Machine-learning estimates, not calculations

We ran estimated r2SCAN+rVV10 on Zr$_2$InN(10-10) (P6$_3$/mmc)/Ba$_2$ZnAs$_2$(110) (Ibam) (remark: this method failed a lab check: work of separation) and found that its work per unit area to separate the interface into two free surfaces is 0.69 J/m2.